None of the values below was calculated or measured; each is a machine-learned estimate of what the named method would yield. Some random noise has been added.

In this work, the segregation energy (energy change on moving the dopant from inside the semiconductor to its most stable interface site) for the vanadium interstitial sitting between the IrGa film and the Si(111) surface (remark: an idealized interface) at the estimated r2SCAN level is -2.9 eV.
For the 1NN complex of substitutional Hf on the Si site with one Na atom in an interstitial position in silicon, the neutral complex binding energy at the estimated HSE06 level of theory is 0.69 eV.
For Ge occupying one Si site at the plane of contact between ErBi (relaxed from COD 1539423) and Si(111) (remark: an idealized interface), the energy of segregation (dopant at the optimal interface site minus dopant in the semiconductor) expected from estimated r2SCAN is -0.3 eV.
For In at a site normally held by Ge and the N-on-Ge substitution side by side in SiGe, ordered as zinc blende (the real alloy is random), the binding energy (drop in energy from two distant neutral defects to one neutral pair) expected from estimated HSE06 is 1.48 eV.
